ML-r²SCAN gives a (110)-oriented surface of Y6PtTe5 (space group C2/m) a surface energy of 0.71 J/m².
ML-r²SCAN gives a neutral Y vacancy (VY) in Y2(O2)3 (space group R-3c) (yttrium-rich environment) a formation energy of 13.38 eV.
ML-HSE06 + SOC predicts that Hg0.625Mg0.375S0.8125Se0.1875/GaAs0.0625Sb0.9375 on ZnTe(001) (remark: this method failed a lab check) has a hole barrier from the first layer into the second of -1.38 eV.
ML-HSE06 gives N incorporated on the S sublattice (NS) in BaCu2GeS4 (space group P3121) (remark: further charges may be stable) a transition level above valence band (0/-1) of 0.66 eV.
ML-r²SCAN gives SrCu2B2 (space group I4/mmm) (remark: without LO-TO splitting) a highest zone-center phonon of 769 cm⁻¹.
ML-PBEsol gives Sc2Cr3Ge4 (space group Pnma) a bulk modulus of 148 GPa.
ML-r2SCAN with HSE06 band edges gives a N-on-Hf antisite defect (NHf) in Hf3N4 (space group P63/m) (remark: further charges may be stable) a transition level above valence band (0/-1) of 1.28 eV.
ML-r²SCAN predicts that Y5SbTe4 (space group I4/mmm) has a bulk modulus of 64 GPa.
ML-r2SCAN, quasi-harmonic to first order predicts that NiPt2Cu2 (space group C2/m) has a mean linear thermal expansion at 300 K by r2SCAN of 11.7 10⁻⁶/K.
an ML model of the study of a defect (r2SCAN, against HSE06's band edges) predicts that Co at an interstitial site (Co_i) in YTaO4 (space group C2/c) (remark: further charges may be stable) has a defect's formation energy in mid-gap, under the growth that favours it of 1.83 eV.
ML-r²SCAN gives a dilute Rh solute in Ti (space group P63/mmc) a heat of solution from its element of -0.89 eV.
ML-r²SCAN gives Y4ZnSn3 (space group Pmm2) a plasma frequency of 2.90 eV.
ML-r²SCAN predicts that non-crystalline Co–Si–B (49 at.% Co, 24 at.% Si and 27 at.% B) (remark: a learned potential made the glass) has a density of 6.78 g/cm³.
ML-HSE06 gives C5H4N2O7Te (space group P21/c) an estimated band gap of 3.41 eV.
ML-PBEsol gives a (100)-oriented surface of GaV4Se8 (space group F-43m) a surface energy of 0.33 J/m².
ML-DD-RSH-CAM predicts that C incorporated on the P sublattice (CP) in Na3P3O9·6H2O (space group P-1) (remark: further charges may be stable) has a transition level above valence band (0/-1) of 5.19 eV.
ML-r²SCAN gives SrC3 (space group Immm) a phonon-limited resistivity at 300 K of 15.3 μΩ cm.
ML-r2SCAN and r2SCAN+rVV10 gives SrO2 (space group C2/c) a static dielectric constant of 8.8.
an ML model of the study of adsorption in HSE06+D4 (starting from r2SCAN's structures) gives a (10-11)-oriented surface of ScZr2 (space group P6/mmm) an adsorption energy of H by HSE06+D4 of -1.40 eV.
ML-r²SCAN predicts that a neutral Ge vacancy (VGe) in WGe (space group Pmma) (germanium-rich environment) has a formation energy of 1.80 eV.
ML-HSE06 predicts that Ca(HSeO4)2·H2O (space group P21/c) has an estimated band gap of 5.98 eV.
ML-r²SCAN predicts that Nb14RhPt (space group Cmmm) has a plasma frequency of 5.10 eV.
ML-r2SCANh predicts that LaMgTiN3 (space group C2/c) has an electronic permittivity of 6.97.
ML-r²SCAN predicts that Ta24NbW7 (space group Fmmm) has a plasma frequency of 6.74 eV.